A machine-learned model estimated all of the following values to approximate the stated functional; they are not calculations or measurements. Some random noise has been added.

The binding energy that surrogate HSE06 assigns to the 1NN complex of an interstitial Ti atom with Si on the As sublattice in zinc-blende AlAs (remark: all defects neutral) is 2.71 eV.
In this work, the segregation energy (minimum dopant energy over interface sites minus its energy within the semiconductor) for the Sb/Si(110) heterointerface hosting the Ni_i defect (remark: an idealized interface) at the surrogate r2SCAN level is -0.4 eV.
With surrogate r2SCAN, the best-site segregation energy for an interstitial Ag atom at an interface site in the Ir/Si(001) stack (remark: an idealized interface) is -2.4 eV.
Method: surrogate r2SCAN; property: interface segregation energy (lowest-energy interface site minus semiconductor bulk site); structure: W at an interstitial site at the interface between NiSb and Ge(001) (remark: an idealized interface); value: -2.95 eV.
If surrogate HSE06 is used for a complex of an extra Ru atom between lattice sites and one Pd atom in an interstitial position at nearest-neighbour separation in silicon, the resulting neutral-pair binding energy (positive when the pair is more stable than its separate neutral parts) is about 1.22 eV.
The surrogate HSE06 number for the neutral complex binding energy of the nearest-neighbour configuration of substitutional Ru on the Cu site and the Te_O substitutional defect in cuprite Cu2O is -0.29 eV.
The predicted segregation energy (dopant energy at the best interface site minus that inside the semiconductor) for the Mo_i defect at the plane of contact between Nb3Ge (A15) and Si(111) (remark: an idealized interface), using surrogate r2SCAN, is -3.0 eV.
At the surrogate HSE06 level, the sequential binding energy (energy with which the preformed neutral cluster holds one further neutral interstitial) for germanium containing Fe at an interstitial site attached to a single Be3V defect is about 2.3 eV.
Within the surrogate r2SCAN+rVV10 approximation, the work of separation (relaxed separated slabs minus the joined interface, per unit area, with the impurity on its preferred side) for the interface between Cr(110) and Ta2O5(111) (B-type pentoxide structure) containing 1/3 ML of Cl (remark: this method failed a lab check: a work of adhesion's change between two substrates) takes the value about 0.5 J/m2.
Turning to the Sb_Si substitutional defect in the interfacial region of SrGe/Si(110) (remark: an idealized interface), the surrogate r2SCAN interface segregation energy (lowest-energy interface site minus semiconductor bulk site) amounts to about -1.45 eV.
The neutral-pair binding energy (positive when the pair is more stable than its separate neutral parts) obtained with surrogate HSE06 for the 1NN complex of the P monovacancy with C on the Ga sublattice in GaP (F-43m) is 1.58 eV.
The value we adopt for the surrogate HSE06 neutral-pair binding energy (positive when the pair is more stable than its separate neutral parts) of the H_F substitutional defect in the first coordination shell of the Mo interstitial in CaF2 is 4.2 eV.
The table lists the surrogate r2SCAN work of adhesion (energy per area to part the interface into relaxed surfaces, leaving the impurity where the energy is lower) for the Sn(100)/NbN(001) (rock salt structure) interface with 1.20 ML of H (remark: not checked against measurements) as 0.41 J/m².
The predicted interstitial detachment energy (cost of moving the added interstitial far from the cluster, all species neutral) for Si containing O at an interstitial site attached to a single Bi2V defect, using surrogate HSE06, is 1.9 eV.
Next is W(110) deposited over 6.9e14 atoms/cm² of C on FeSi-type RhSi(001) (remark: this method has passed no lab check, and failed one on pairs that react), where surrogate r2SCAN+rVV10 puts the work of separation after relaxation at 2.6 J/m2.
The table lists the surrogate r2SCAN+rVV10 interfacial work of separation for the Rh(111)/O-ended PdCoO2(0001) (delafossite structure) boundary decorated with 4.2e14 atoms/cm² of N (remark: this method has passed no lab check, and failed one on pairs that react) as about 2.3 J/m².
